Estimates, from a fitted model

# ML-estimated atomic volume Ω [Å³]; ML-estimated room-temperature thermal conductivity [W/(m K)]
SrLiAs3O9: 13.0 1.94
Ag2ZnIn2S5: 23 0.96
HgH4Al4(NBr)2: 16.3 2.33
Pr2Eu2SiO8: 13.9 3.34
Li6SeI4: 26 0.96
Ta3SiSe6: 21 1.83
RbLiH12S3N4: 12.0 1.13
Ce5P3H: 23 1.94
MgSbS2F: 19.8 1.79
vanadium monohydride: 7.9 42.9
OsH6C3O3S: 11.3 2.04
In8H4F2BrSO: 19.1 1.09
ZrNi5B2O10: 9.7 3.96
RbNb4Tl3P2O17: 15.1 1.13
Ce3CuSnS7: 23 1.00
Sn0.56Sb0.44In: 28 24.7
SrGeAu: 24 13.5
Cs2Cr2B12O23F6: 13.1 2.99
Ga4ZnSe7: 24 2.62
BH4OSF3: 11.1 1.14
monoclinic Ag4P4S12Sn (C2/c): 22 0.55
strontium scandate: 12.6 4.48
Cu0.25Ag0.75TeBr: 29 0.354
SnTl4Se4: 30 0.281
CeNi3Si2: 14.6 15.6
Ba0.12Ca2.88MnZnO6: 11.9 1.77
CsMo6CI12: 34 0.73
Mn3MoO6: 11.9 2.29
tetragonal CeN2 (I4/mmm): 13.0 10.3
H3IC10Br2N2F2: 15.4 1.98
La10Cu2Br15: 33 0.76
orthorhombic CdZn4TeSe4 (Imm2): 25 2.79